ML-r2SCAN predicts that C24H20O4PRe [I-4] has a low-frequency dielectric constant of 3.72.
ML-r²SCAN+U and HSE06 gives monoclinic Ag4FeO3 [Cc] a low-frequency dielectric constant of 11.8.
ML-r2SCAN gives hexagonal Na2Sr12LiB9N18 [P64] a low-frequency dielectric constant of 12.0.
ML-r²SCAN and r²SCAN+rVV10 gives tetragonal CaGaAlTe4 [P4/nbm] a low-frequency dielectric constant of 13.0.
ML-r²SCAN+U and HSE06 predicts that orthorhombic Mg6Mn2Al6O19 [Pbam] has a low-frequency dielectric constant of 9.6.
ML-r2SCAN gives trigonal Ca10(PO4)6S [P-3] a low-frequency dielectric constant of 11.9.
ML-r2SCAN gives triclinic FeTeP3WO3 [P-1] a low-frequency dielectric constant of 11.9.
ML-r²SCANh gives GeBO3 [C2] a low-frequency dielectric constant of 5.04.
ML-r²SCAN+U and HSE06 gives monoclinic Ba2MnFe2Mo2As2O15 [C2/m] a low-frequency dielectric constant of 14.5.
ML-r2SCAN gives orthorhombic LiGaAl2O5 [Ima2] a low-frequency dielectric constant of 10.5.
ML-r2SCAN predicts that BaSrZr8O18 [P-1] has a low-frequency dielectric constant of 19.8.
ML-r²SCAN and r²SCAN+rVV10 predicts that Mg2Zn4Cd5Hg7Se18 [P21] has a low-frequency dielectric constant of 13.2.